{"compound": "single-layer Bi2Te3 on a Ta2Se electrode", "method": "ML-r²SCAN+rVV10 with HSE06 band edges", "remark": "this method failed a lab check", "Schottky barrier Φn [eV]": -0.7}
{"compound": "SrHfO3(010) [Pnma] covered by BaAg5(10-10) [P6/mmm]", "method": "ML-r²SCAN+rVV10 with HSE06 band edges", "remark": "this method failed a lab check", "Schottky barrier Φn [eV]": 1.6}
{"compound": "NaPd3H", "space_group": "Amm2", "system": "Pd_Na + Na_Pd antisite pair, charge: 0", "method": "ML-r2SCAN meta-GGA", "energy cost of swapping two nearby atoms [eV]": 1.6}
{"compound": "HgSe1−xTex (x = 0.5)/MgS0.3125Se0.4375Te0.25 heterojunction, coherently strained to (110)-oriented Ge", "method": "ML-HSE06 + spin-orbit coupling", "remark": "this method failed a lab check", "conduction band offset ΔEc (positive if lower in HgSe0.5Te0.5) [eV]": 1.4}
{"compound": "Hf", "space_group": "P6/mmm", "system": "Sn in dilute solid solution", "method": "ML-r2SCAN meta-GGA", "heat of solution with respect to the pure elemental solute [eV]": -0.7}
{"compound": "YPd3In2", "space_group": "P6/mmm", "system": "neutral indium vacancy, In-rich", "method": "ML-r2SCAN meta-GGA", "defect formation energy [eV]": 1.6}
{"compound": "Be4Ge3As6P2S16", "space_group": "P6322", "method": "ML-HSE06 hybrid DFT", "high-frequency dielectric constant ε∞": 5.9}
{"compound": "Ba6Mg3Nb2Rh", "space_group": "P-6", "method": "ML-PBEsol + spin-orbit coupling", "electrical resistivity at 300 K [μΩ-cm]": 134}
{"compound": "Dy3Mg8BiCl4O16", "space_group": "C2/m", "method": "ML-r2SCAN meta-GGA", "static dielectric constant κ": 15}
{"compound": "stack of two ZrGeTe4 monolayers", "method": "ML-r²SCAN+rVV10", "remark": "this method failed a lab check", "work of separation [J/m²]": 0.35}
{"compound": "Ag2ZnSiS4", "space_group": "Pc", "system": "aluminum incorporated on the silicon sublattice, optimal growth conditions for forming the defect", "method": "ML-r²SCAN with HSE06 band edges", "remark": "further charges may be stable", "defect formation energy E^f for a mid-gap Fermi level [eV]": 0.0}
{"compound": "TbZrScAl4Rh", "space_group": "P3m1", "method": "ML-r2SCAN meta-GGA", "remark": "4f levels left out", "estimated VBM–CBM gap [eV]": 0.0}
{"compound": "K2Te(111) [Fm-3m] on top of Ta3N5(110) [Cmcm]", "method": "ML-r²SCAN+rVV10 with HSE06 band edges", "valence band offset ΔEv (positive if lower in Ta3N5) [eV]": 0.4}
{"compound": "melt-quenched amorphous Si0.77B0.14Al0.06Ca0.03OxNy (N/(N+O) = 0.55)", "method": "ML-r²SCAN+rVV10", "remark": "a learned potential made the glass", "elastic modulus [GPa]": 155}
{"compound": "KYS2(10-14) [R-3m] on top of Rb2S(111) [Fm-3m]", "method": "ML-r²SCAN+rVV10 with HSE06 band edges", "valence band offset ΔEv (positive if lower in Rb2S) [eV]": -0.4}
{"compound": "As15Sb5S80 glass", "method": "ML-r²SCAN+rVV10", "remark": "a learned potential made the glass", "elastic modulus [GPa]": 12}
{"compound": "Li3Fe4AgF20", "space_group": "C2/c", "method": "ML-r²SCAN+U", "formation energy from the elements [eV/atom]": -2.4}
{"compound": "ZrS3(001) [P21/m] on top of Nb2O5(100) [C2/c]", "method": "ML-r²SCAN+rVV10", "remark": "this method failed a lab check", "work of separation [J/m²]": 0.3}
{"compound": "Cs4PuO5", "space_group": "I4", "system": "(112) face", "method": "ML-BEEF-vdW, on RPBE's structures", "CO adsorption energy (BEEF-vdW) [eV]": -0.7}
{"compound": "Sc3Y4Zn4", "space_group": "Immm", "method": "ML-r2SCAN meta-GGA", "intraband plasma frequency [eV]": 2.1}
{"compound": "Nb2BiTe3Mo", "space_group": "R-3m", "method": "ML-r2SCAN meta-GGA", "electrical resistivity at 300 K [μΩ-cm]": 141}
{"compound": "Zn2SiNiAs2O8", "space_group": "P-1", "system": "(01-1) face", "method": "ML-r²SCAN+U+rVV10", "ionisation energy [eV]": 6.3}
{"compound": "Bi2O3", "space_group": "P3121", "system": "(10-11) face", "method": "ML-r²SCAN+rVV10", "ionisation energy [eV]": 5.2}
{"compound": "RbTaO2", "space_group": "P63/mmc", "system": "temperature: 300", "method": "ML-r2SCAN meta-GGA", "average lattice thermal conductivity κL at 300 K without isotope scattering (Boltzmann transport equation, r2SCAN) [W/mK]": 31}
{"compound": "KGaP2S7", "space_group": "C2", "system": "potassium vacancy", "method": "ML-r²SCAN+rVV10 with HSE06 band edges", "remark": "further charges may be stable", "(−/0) thermodynamic transition level above the valence band edge [eV]": 0.7}
{"compound": "amorphous Pd55Sr39La6 oxide", "method": "ML-r²SCAN+rVV10", "remark": "a learned potential made the glass", "elastic modulus [GPa]": 56}
{"compound": "Gd6DyBi8", "space_group": "Fm-3m", "system": "(110) face", "method": "ML-RPBE", "hydrogen adsorption energy calculated with the RPBE functional [eV]": 0.0}
{"compound": "amorphous SiO2/HfO2 with a mixed-oxide dipole layer (75% W, 25% Ta)", "method": "ML-r2SCAN meta-GGA", "remark": "a learned potential made the glass; this method failed a lab check; the HfO2 is largely crystalline", "ΔVt [V]": -0.22}
{"compound": "TiNb8CuAu", "space_group": "Cm", "method": "ML-r2SCAN meta-GGA", "estimated VBM–CBM gap [eV]": 0.0}
{"compound": "single-layer Sb2Te3 on a WSi2(110) electrode", "method": "ML-r²SCAN+rVV10 with HSE06 band edges", "remark": "this method failed a lab check", "Schottky barrier Φn [eV]": -0.2}
{"compound": "PbSnO3", "space_group": "R-3", "method": "ML-r²SCANh", "static dielectric constant κ": 10}
{"compound": "largely disordered LuY on amorphous Al2O3 with 4.5 O/nm² between them", "method": "ML-r2SCAN meta-GGA", "remark": "a learned potential made the glass", "W_sep (unrelaxed) [J/m²]": 4.2}